# Machine-learning estimates for real and hypothetical materials

We ran ML-r²SCAN+U on CaNiHf$_{2}$O$_{6}$ (C2/c) and found that its largest atomic moment is 1.72 μB.